Surrogate-model predictions for real and hypothetical materials

melt-quenched amorphous Mg–Te–O–N (39.1 at.% Mg, 11 at.% Te, 27.4 at.% O and 22.5 at.% N) by ML-r²SCAN+rVV10 (remark: a learned potential made the glass) => formation energy -1.68 eV/atom
melt-quenched amorphous Te18.8Ge7.2Bi4.8Si3.4O65.9 by ML-r²SCAN+rVV10 (remark: a learned potential made the glass) => formation energy -1.44 eV/atom
a-CoMoB (atomic ratio Co:Mo:B = 75:14:11) by ML-DFT-r2SCAN (remark: a learned potential made the glass) => formation energy 0.14 eV/atom
amorphous P57Si43 oxynitride with 69% N by ML-r²SCAN+rVV10 (remark: a learned potential made the glass) => formation energy -1.33 eV/atom